ML estimates for materials that may not exist (not calculations):

WSe4Cl6 [C2/c, no. 15] | ML-r2SCAN+rVV10 | rigidity modulus 7.0 GPa
Co3Zn on amorphous Al2O3 | ML-DFT (r2SCAN) (remark: a learned potential made the glass) | rigid work of separation 1.14 J m-2
SrBi2O4 (strontium bismuth oxide) [C2/m, no. 12], (001) facet | an ML model of the study of adsorption in HSE06 (starting from r2SCAN's structures) | energy of adsorption of CO from the Heyd–Scuseria–Ernzerhof (HSE06) functional -0.03 eV
Al0.5625Ga0.4375As/In0.1875Al0.8125As0.625P0.375 on GaAs(001) | ML-HSE06 with spin–orbit coupling (remark: this method failed a lab check) | conduction band offset (In0.1875Al0.8125As0.625P0.375 relative to Al0.5625Ga0.4375As) -0.25 eV
MgPd/amorphous ZrO2 interface | ML-DFT (r2SCAN) (remark: a learned potential made the glass; this method failed a lab check) | Φm,eff 3.77 eV
BaEr2HgO5 (barium erbium mercury oxide) [Immm, no. 71] | ML-r2SCAN+U | hole effective mass mh* 1.30 mₑ
Al(111)/B2O3(01−11) interface | ML-r2SCAN+rVV10 with HSE06 band edges | n-SBH 2.75 eV
Ba3Pu2ThInAg2S9 [P21/m] | ML-DFT (r2SCAN) | incompressibility 49.5 GPa
YBi7Ge6O24 [R3] | ML-DFT (r2SCAN) | predicted E_gap 4.00 eV
SnMoO2F [P1, no. 1] | ML-r2SCAN+U | rigidity modulus 31.4 GPa
Ag3AsSe3 [P21/c, no. 14] | ML-DD-RSH-CAM with spin-orbit coupling | predicted E_gap 1.89 eV
Zr4Zn2N (zirconium zinc nitride) [Fd-3m, no. 227], (100) facet | ML-r2SCAN+rVV10 | WF 3.74 eV
amorphous Si0.42Nb0.35Zr0.23O0.998N0.784 | ML-r2SCAN+rVV10 (remark: a learned potential made the glass) | density 4.40 g/cm^3
BaO(100) (Fm-3m) contacted by NiSi2(110) (Fm-3m), lattice match 2 | ML-r2SCAN+rVV10 with HSE06 band edges (remark: this method failed a lab check) | n-SBH 2.36 eV
NbNi3/BAs(110) | ML-DFT (r2SCAN) | interface energy per unit area 1.29 J m-2
Ba3ZnRu2O9 (barium zinc ruthenium oxide) [P-3m1, no. 164], V_Ba migration, ion charge: 2, path: the easiest | ML-r2SCAN on a learned potential's paths | migration barrier 3.73 eV